Surrogate-model predictions

{"formula": "hexagonal La2O3", "sg": "P-3m1", "case": "substitutional Nb impurity at the La site adjacent to an interstitial vanadium atom", "xc": "surrogate hybrid DFT (HSE06)", "binding energy (positive if they attract) (Nb_La(+2) + vanadium_i(+2) → Nb_La–vanadium_i(+4)) [eV]": 0.18}